{"formula": "Zn3InGaN4", "sg": "P6_3cm, hexagonal", "xc": "ML-r²SCAN", "predicted direct gap Eg^dir [eV]": 0.34}
{"formula": "CaEr2MgSc2Se8", "sg": "P1, triclinic", "xc": "ML-HSE", "remark": "4f levels left out", "predicted direct gap Eg^dir [eV]": 2.40}